# Approximate values from a learned model for possibly hypothetical materials

When LiMn(HPO4)2 (C2) (at 300 K) is calculated with ML-DFT-r2SCAN, the lattice thermal conductivity κ$_{pure}$ of isotopically pure material is 4 W/(m·K). When Li5CuB2H12 (C2/m) is calculated with ML-DFT-r2SCAN, the r2SCAN-BTE orientationally averaged lattice thermal conductivity at 300 K in the isotopically pure limit is 1.5 W/(m·K). When SmAcBe$_2$O$_5$ (P2$_1$/c) is calculated with ML-DFT-r2SCAN, the r2SCAN-BTE orientationally averaged lattice thermal conductivity at 300 K in the isotopically pure limit is 2.3 W/(m·K). We ran ML-DFT-r2SCAN on Cd$_2$OSe (Pnma) (300 K) and found that its lattice thermal conductivity κ$_{pure}$ of isotopically pure material is 1.3 W/(m·K). We ran ML-r2SCAN+rVV10 on MgAl$_2$SiSb$_4$ (I$\bar{4}$) and found that its r2SCAN-BTE orientationally averaged lattice thermal conductivity at 300 K in the isotopically pure limit is 21 W/(m·K). When Li$_2$TcGe$_2$O$_7$ (C2/c) (300 K) is calculated with ML-DFT-r2SCAN, the lattice thermal conductivity κ$_{pure}$ of isotopically pure material is 6 W/(m·K). When ordered InTe$_{0.5}$S$_{2.5}$ (Cm) (300 K) is calculated with ML-r2SCAN+rVV10, the lattice thermal conductivity κ$_{pure}$ of isotopically pure material is 1.4 W/(m·K). When BAl$_2$P$_3$ (P3m1) (temperature: 300) is calculated with ML-r2SCAN+rVV10, the r2SCAN-BTE orientationally averaged lattice thermal conductivity at 300 K in the isotopically pure limit is 80 W/(m·K). We ran ML-DFT-r2SCAN on PrTi2B3O10 (Pna21) (temperature: 300) and found that its r2SCAN-BTE orientationally averaged lattice thermal conductivity at 300 K in the isotopically pure limit is 3.1 W/(m·K). When Ca$_5$Pb$_3$Zr$_8$O$_{24}$ (Pmc2$_1$) (300 K) is calculated with ML-DFT-r2SCAN, the lattice thermal conductivity κ$_{pure}$ of isotopically pure material is 1.3 W/(m·K). When KSbS2 (P21/c) is calculated with ML-r2SCAN+rVV10, the r2SCAN-BTE orientationally averaged lattice thermal conductivity at 300 K in the isotopically pure limit is 0.9 W/(m·K). We ran ML-DFT-r2SCAN on MgBe2Se3 (Cc) (at 300 K) and found that its lattice thermal conductivity κ$_{pure}$ of isotopically pure material is 22 W/(m·K). We ran ML-r2SCAN+rVV10 on KBiTe2 (R-3m) and found that its r2SCAN-BTE orientationally averaged lattice thermal conductivity at 300 K in the isotopically pure limit is 1.5 W/(m·K). We ran ML-r2SCAN+rVV10 on ZrSiTe$_4$ (Cmc2$_1$) (temperature: 300) and found that its r2SCAN-BTE orientationally averaged lattice thermal conductivity at 300 K in the isotopically pure limit is 4 W/(m·K). When pyrochlore Tm$_2$Sn$_2$O$_7$ (300 K) is calculated with ML-DFT-r2SCAN, the lattice thermal conductivity κ$_{pure}$ of isotopically pure material is 2.7 W/(m·K). We ran ML-DFT-r2SCAN on Ca2CuHgO4 (P4/mmm) (at 300 K) and found that its lattice thermal conductivity κ$_{pure}$ of isotopically pure material is 8 W/(m·K). We ran ML-DFT-r2SCAN on Sc$_2$WN$_4$ (Pbam) (temperature: 300) and found that its r2SCAN-BTE orientationally averaged lattice thermal conductivity at 300 K in the isotopically pure limit is 10 W/(m·K). When Co2ScSbO6 (R3) (at 300 K) is calculated with ML-r2SCAN+U, the lattice thermal conductivity κ$_{pure}$ of isotopically pure material is 11 W/(m·K). We ran ML-DFT-r2SCAN on Be1 Cd1 K4 P4 Rb4 (No. 2) (T = 300 K) and found that its lattice thermal conductivity κ$_{pure}$ of isotopically pure material is 0.6 W/(m·K). We ran ML-r2SCAN+U on Sr2ZnTeO6 (I4/m) (at 300 K) and found that its lattice thermal conductivity κ$_{pure}$ of isotopically pure material is 2.1 W/(m·K). We ran ML-DFT-r2SCAN on AsSeS (C2/m) (300 K) and found that its lattice thermal conductivity κ$_{pure}$ of isotopically pure material is 1.4 W/(m·K). When TlCdAlF$_6$ (Imma) (temperature: 300) is calculated with ML-DFT-r2SCAN, the r2SCAN-BTE orientationally averaged lattice thermal conductivity at 300 K in the isotopically pure limit is 1.0 W/(m·K). We ran ML-r2SCAN+rVV10 on Li$_4$MgBe$_2$F$_{10}$ (P4$_1$22) (temperature: 300) and found that its r2SCAN-BTE orientationally averaged lattice thermal conductivity at 300 K in the isotopically pure limit is 2.9 W/(m·K). We ran ML-DFT-r2SCAN on YTi$_2$CuP$_5$O$_{17}$ (C2/m) (300 K) and found that its lattice thermal conductivity κ$_{pure}$ of isotopically pure material is 2.2 W/(m·K).